Surrogate-model predictions

tetragonal SnO2 (110) with a tetragonal MnO2 (100) overlayer; estimated r2SCAN+rVV10; work per unit area to separate the interface into two free surfaces 1.34 J/m^2
cubic ZrRu (100) with a W5Si3-type V5Si3 (101) overlayer; estimated r2SCAN+rVV10; work per unit area to separate the interface into two free surfaces 4.88 J/m^2